These calculated values have been blurred a little, so none is exact.

Density functional theory with approximate r²SCAN puts the metastable trap level E$_{t}$ − E$_{v}$ (1+/2+) for P on Si's site next to P on Si's site in Si2N2O (Cmc21) at about 3.3 eV.
Result for the H–H complex (H$_{\mathrm{i}}$–H$_{\mathrm{i}}$) in m-HfO$_{2}$, approximate r²SCAN level, metastable trap level E$_{t}$ − E$_{v}$ (0/1+): 1.09 eV.
Estimated metastable trap level E$_{t}$ − E$_{v}$ (0/1+) for the Ga–H complex (Ga$_{\mathrm{Al}}$–H$_{\mathrm{i}}$) in wurtzite AlN (approximate r²SCAN): 3.32 eV.
Approximate HSE | the Ag–P complex (Ag$_{\mathrm{Cd}}$–P$_{\mathrm{Te}}$) in cubic CdTe (remark: the host may rearrange around Ag_Cd–P_Te(0); a lower state of Ag_Cd–P_Te(+1) may be missing) | metastable trap level E$_{t}$ − E$_{v}$ (0/1+) | about 0.44 eV
For the metastable trap level E$_{t}$ − E$_{v}$ (2-/1-) of the C–Ti complex (C$_{\mathrm{Al}}$–Ti$_{\mathrm{Al}}$) in corundum (Al$_{2}$O$_{3}$) (remark: C_Al–Ti_Al(-1) has rearranged away from the named sites), approximate HSE yields about 6.8 eV.
Approximate HSE predicts the metastable trap level E$_{t}$ − E$_{v}$ (2-/1-) for a substitutional Sn impurity at the Hf site in monoclinic HfO$_{2}$ to be 4.14 eV.
Applied to Zn on Al's site next to Zr on Al's site in alpha-Al2O3 (R-3c) (remark: Zn_Al–Zr_Al(-3) has rearranged away from the named sites; some electrons of Zn_Al–Zr_Al(-3) may be the host's own), approximate r²SCAN gives the metastable trap level E$_{t}$ − E$_{v}$ (3-/2-) as 6.73 eV.
At the approximate r²SCAN level, the metastable trap level E$_{t}$ − E$_{v}$ (2-/1-) for the Hf–vacancy complex (Hf$_{\mathrm{La}}$–Vac$_{\mathrm{La}}$) in hexagonal La$_{2}$O$_{3}$ is about 0.20 eV.
Going by approximate HSE, the metastable trap level E$_{t}$ − E$_{v}$ (2-/1-) for P on Si's site next to P on Si's site in beta-Si3N4 (P63/m) should be about 4.3 eV.
